Formula  Method  Remark  Result
β-Al0.75Ga1.25O3/β-Al0.75In0.25GaO3 on β-AlLuO3(010)  an ML model of a dielectric-dependent hybrid + spin-orbit coupling  this method failed a lab check  band offset CBM(β-Al0.75In0.25GaO3) − CBM(β-Al0.75Ga1.25O3) -0.3 eV
β-AlxIn1−xGaO3 (x = 0.5)/β-(InxGa1−x)2O3 (x = 0.125) heterostructure, pseudomorphic on β-Ga2O3(001)  an ML model of a dielectric-dependent hybrid + spin-orbit coupling  this method failed a lab check  band offset CBM(β-In0.25Ga1.75O3) − CBM(β-Al0.5In0.5GaO3) -0.1 eV
La0.5Bi0.5Lu0.5Y0.5O3/CaTiO3 heterostructure, pseudomorphic on Ba0.5Ca0.5TiO3(001)  an ML model of a dielectric-dependent hybrid + spin-orbit coupling  this method failed a lab check  band offset CBM(CaTiO3) − CBM(La0.5Bi0.5Lu0.5Y0.5O3) -1.1 eV
β-AlInxGa1−xO3 (x = 0.5)/β-(AlxGa1−x)2O3 (x = 0.75) heterostructure, pseudomorphic on β-Al0.75Ga1.25O3(001)  an ML model of a dielectric-dependent hybrid + spin-orbit coupling  this method failed a lab check  band offset CBM(β-Al1.5Ga0.5O3) − CBM(β-AlIn0.5Ga0.5O3) 1.3 eV
KNbO3/YInO3 heterostructure, pseudomorphic on Ba0.5Sr0.5TiO3(001)  an ML model of a dielectric-dependent hybrid + spin-orbit coupling  this method failed a lab check  band offset CBM(YInO3) − CBM(KNbO3) 2.0 eV
β-(AlxGa1−x)2O3 (x = 0.375)/β-Al1.25In0.5Ga0.25O3 heterostructure, pseudomorphic on β-Al0.75In0.25GaO3(010)  an ML model of a dielectric-dependent hybrid + spin-orbit coupling  this method failed a lab check  band offset CBM(β-Al1.25In0.5Ga0.25O3) − CBM(β-Al0.75Ga1.25O3) -0.4 eV
β-AlInxGa1−xO3 (x = 0.5)/β-(AlxGa1−x)2O3 (x = 0.375) heterostructure, pseudomorphic on β-AlGaO3(010)  an ML model of a dielectric-dependent hybrid + spin-orbit coupling  this method failed a lab check  band offset CBM(β-Al0.75Ga1.25O3) − CBM(β-AlIn0.5Ga0.5O3) 0.9 eV
β-Al1.5Ga0.5O3/β-Ga2O3 on β-Al1.25In0.5Ga0.25O3(001)  an ML model of a dielectric-dependent hybrid + spin-orbit coupling  this method failed a lab check  band offset CBM(β-Ga2O3) − CBM(β-Al1.5Ga0.5O3) -1.3 eV
AgNbO3/KTaxNb1−xO3 (x = 0.25) heterostructure, pseudomorphic on SrTiO3(001)  an ML model of a dielectric-dependent hybrid + spin-orbit coupling  this method failed a lab check  band offset CBM(KTa0.25Nb0.75O3) − CBM(AgNbO3) 0.0 eV
β-(AlxGa1−x)2O3 (x = 0.25)/β-Al0.25In0.25Ga1.5O3 heterostructure, pseudomorphic on β-Sc0.25Ga1.75O3(001)  an ML model of a dielectric-dependent hybrid + spin-orbit coupling  this method failed a lab check  band offset CBM(β-Al0.25In0.25Ga1.5O3) − CBM(β-Al0.5Ga1.5O3) -0.4 eV
SrxPb1−xTiO3 (x = 0.5)/Ba0.5Sr0.5Hf0.25Ti0.75O3 heterostructure, pseudomorphic on KTaO3(001)  an ML model of a dielectric-dependent hybrid + spin-orbit coupling  this method failed a lab check  band offset CBM(Ba0.5Sr0.5Hf0.25Ti0.75O3) − CBM(Sr0.5Pb0.5TiO3) 0.0 eV
SrZrxTi1−xO3 (x = 0.5)/K0.5Ag0.5Nb0.75Sb0.25O3 heterostructure, pseudomorphic on SrTiO3(001)  an ML model of a dielectric-dependent hybrid + spin-orbit coupling  this method failed a lab check  band offset CBM(K0.5Ag0.5Nb0.75Sb0.25O3) − CBM(SrZr0.5Ti0.5O3) -1.4 eV
LaGa0.75Sc0.25O3/SrSnO3 on YInO3(001)  an ML model of a dielectric-dependent hybrid + spin-orbit coupling  this method failed a lab check  band offset CBM(SrSnO3) − CBM(LaGa0.75Sc0.25O3) -2.6 eV
SrTi0.75Ge0.25O3/Ba0.5Sr0.5Zr0.75Sn0.25O3 on PbSnO3(001)  an ML model of a dielectric-dependent hybrid + spin-orbit coupling  this method failed a lab check  band offset CBM(Ba0.5Sr0.5Zr0.75Sn0.25O3) − CBM(SrTi0.75Ge0.25O3) 1.9 eV
SrHfxSn1−xO3 (x = 0.5)/KNbO3 heterostructure, pseudomorphic on NdScO3(001)  an ML model of a dielectric-dependent hybrid + spin-orbit coupling  this method failed a lab check  band offset CBM(KNbO3) − CBM(SrHf0.5Sn0.5O3) -3.3 eV
PbHfxGe1−xO3 (x = 0.5)/KTaO3 heterostructure, pseudomorphic on LaAl0.75Ga0.25O3(001)  an ML model of a dielectric-dependent hybrid + spin-orbit coupling  this method failed a lab check  band offset CBM(KTaO3) − CBM(PbHf0.5Ge0.5O3) -0.4 eV
LaLuO3/SrTiO3 on AgSbO3(001)  an ML model of a dielectric-dependent hybrid + spin-orbit coupling  this method failed a lab check  band offset CBM(SrTiO3) − CBM(LaLuO3) -3.3 eV
β-(AlxGa1−x)2O3 (x = 0.375)/β-AlInxGa1−xO3 (x = 0.5) heterostructure, pseudomorphic on β-Ga2O3(−201)  an ML model of a dielectric-dependent hybrid + spin-orbit coupling  this method failed a lab check  band offset CBM(β-AlIn0.5Ga0.5O3) − CBM(β-Al0.75Ga1.25O3) -0.3 eV
LaAl0.75Sc0.25O3/LaAl0.25Sc0.75O3 on BaTiO3(001)  an ML model of a dielectric-dependent hybrid + spin-orbit coupling  this method failed a lab check  band offset CBM(LaAl0.25Sc0.75O3) − CBM(LaAl0.75Sc0.25O3) 0.3 eV
CaHfO3/SrZrxSn1−xO3 (x = 0.5) heterostructure, pseudomorphic on LaAlO3(001)  an ML model of a dielectric-dependent hybrid + spin-orbit coupling  this method failed a lab check  band offset CBM(SrZr0.5Sn0.5O3) − CBM(CaHfO3) 0.0 eV
β-(InxGa1−x)2O3 (x = 0.125)/β-Y2O3 heterostructure, pseudomorphic on β-Ga2O3(010)  an ML model of a dielectric-dependent hybrid + spin-orbit coupling  this method failed a lab check  band offset CBM(β-Y2O3) − CBM(β-In0.25Ga1.75O3) 2.1 eV
β-Al0.5In0.25Ga1.25O3/β-AlInxGa1−xO3 (x = 0.25) heterostructure, pseudomorphic on β-Al0.5Ga1.5O3(−201)  an ML model of a dielectric-dependent hybrid + spin-orbit coupling  this method failed a lab check  band offset CBM(β-AlIn0.25Ga0.75O3) − CBM(β-Al0.5In0.25Ga1.25O3) 0.4 eV
LaxY1−xLuO3 (x = 0.5)/KTaxNb1−xO3 (x = 0.5) heterostructure, pseudomorphic on BaSnO3(001)  an ML model of a dielectric-dependent hybrid + spin-orbit coupling  this method failed a lab check  band offset CBM(KTa0.5Nb0.5O3) − CBM(La0.5Y0.5LuO3) -3.5 eV
YAlO3/SrSnO3 heterostructure, pseudomorphic on NdGaO3(001)  an ML model of a dielectric-dependent hybrid + spin-orbit coupling  this method failed a lab check  band offset CBM(SrSnO3) − CBM(YAlO3) -2.9 eV
BaxSr1−xTiO3 (x = 0.5)/LaScO3 heterostructure, pseudomorphic on PbZr0.5Ti0.5O3(001)  an ML model of a dielectric-dependent hybrid + spin-orbit coupling  this method failed a lab check  band offset CBM(LaScO3) − CBM(Ba0.5Sr0.5TiO3) 2.6 eV
β-In0.25Ga1.75O3/β-AlIn0.5Ga0.5O3 on β-Al0.25Ga1.75O3(−201)  an ML model of a dielectric-dependent hybrid + spin-orbit coupling  this method failed a lab check  band offset CBM(β-AlIn0.5Ga0.5O3) − CBM(β-In0.25Ga1.75O3) 0.3 eV
β-AlxIn1−xGaO3 (x = 0.5)/β-AlxIn1−xGaO3 (x = 0.75) heterostructure, pseudomorphic on β-Al1.25Ga0.75O3(−201)  an ML model of a dielectric-dependent hybrid + spin-orbit coupling  this method failed a lab check  band offset CBM(β-Al0.75In0.25GaO3) − CBM(β-Al0.5In0.5GaO3) 0.5 eV
La0.5Y0.5Sc0.75Lu0.25O3/LaScO3 heterostructure, pseudomorphic on PbHfO3(001)  an ML model of a dielectric-dependent hybrid + spin-orbit coupling  this method failed a lab check  band offset CBM(LaScO3) − CBM(La0.5Y0.5Sc0.75Lu0.25O3) -0.2 eV
β-(InxGa1−x)2O3 (x = 0.25)/β-(AlxGa1−x)2O3 (x = 0.375) heterostructure, pseudomorphic on β-AlGaO3(010)  an ML model of a dielectric-dependent hybrid + spin-orbit coupling  this method failed a lab check  band offset CBM(β-Al0.75Ga1.25O3) − CBM(β-In0.5Ga1.5O3) 1.4 eV
KxAg1−xNbO3 (x = 0.5)/LaAlxSc1−xO3 (x = 0.25) heterostructure, pseudomorphic on PrScO3(001)  an ML model of a dielectric-dependent hybrid + spin-orbit coupling  this method failed a lab check  band offset CBM(LaAl0.25Sc0.75O3) − CBM(K0.5Ag0.5NbO3) 3.2 eV
β-AlxIn1−xGaO3 (x = 0.5)/β-AlxIn1−xGaO3 (x = 0.75) heterostructure, pseudomorphic on β-Ga2O3(−201)  an ML model of a dielectric-dependent hybrid + spin-orbit coupling  this method failed a lab check  band offset CBM(β-Al0.75In0.25GaO3) − CBM(β-Al0.5In0.5GaO3) 0.4 eV
β-Al0.5In0.25Ga1.25O3/β-Al0.5In0.5GaO3 on β-Al1.25In0.25Ga0.5O3(−201)  an ML model of a dielectric-dependent hybrid + spin-orbit coupling  this method failed a lab check  band offset CBM(β-Al0.5In0.5GaO3) − CBM(β-Al0.5In0.25Ga1.25O3) -0.2 eV